Crystal  Space group  Method  Incompressibility [GPa]
La3Bi2C2  R3m  ML-r²SCAN+rVV10  50.9
Al6LiBa12Te3F39  R3  ML-DFT (r2SCAN)  53
Al9Cu2Co3  P6_3/mmc  ML-DFT (r2SCAN)  138
Sn3Hf5Ge2S15  I-4  ML-r²SCAN+rVV10  34.2
K6Ta3Nb3O24B4  Pm  ML-DFT (r2SCAN)  128
Au4HfYK2  P4/mmm  ML-DFT (r2SCAN)  50.1
Ir9Hg3In6TaPa2  Fm-3m  ML-DFT-PBEsol  170
Ti2CrAl2O8  Pc  ML-r²SCAN+U  204